Surrogate-model predictions for real and hypothetical materials (not simulated directly).

Calculations on the cubic NaBr(100)/orthorhombic Ta3N5(001) heterojunction with ML-r2SCAN+rVV10 with HSE06 band edges yield a valence offset (film less substrate) of -1.6 eV.
Calculations on F-43m InAs(110) on P-4m2 Ga2AsP(100) [zincblende (110)] with ML-r2SCAN+rVV10 with HSE06 band edges yield a valence offset (film less substrate) of 0.0 eV.